These notes report only estimates from a machine-learned model of what the named methods would give, not calculations or measurements. Some random noise has been added.

For the 1NN complex of the Zn_i defect with Br occupying one Ge site in germanium, the binding energy (drop in energy from two distant neutral defects to one neutral pair) expected from estimated HSE06 is 2.66 eV.
For germanium with the Li_Ge substitutional defect sitting right next to the Cl_Ge substitutional defect, the pair binding energy (energy of the isolated neutral defects minus that of the neutral pair) at the estimated HSE06 level of theory is about 2.62 eV.
The estimated HSE06 capture energy (drop in energy on adding one neutral interstitial to the neutral cluster) for an interstitial Pt atom held at a vacant site bordered by four Be in substitutional positions in Si is about 2.75 eV.
The interstitial trapping energy (energy before capture minus energy after, neutral charge states throughout) obtained with estimated HSE06 for a cluster of three P substituted next to a vacancy in germanium with Ni at an interstitial site attached is about 3.7 eV.
The predicted total binding energy (neutral cluster relative to all its separate neutral parts, positive if bound) for a monovacancy with one Sb and three B substituted in its first shell in Ge, using estimated HSE06, is about 2.2 eV.
Estimated HSE06 puts the incremental interstitial binding energy for Ge (Fd-3m) containing one Ag atom in an interstitial position attached to a vacancy whose nearest neighbours include three Sn (remark: all defects neutral) at 2.3 eV.
For reference, the estimated HSE06 defect-defect binding energy for substitutional Zr next to As occupying one Ge site in germanium (remark: all defects neutral) is about 0.90 eV.
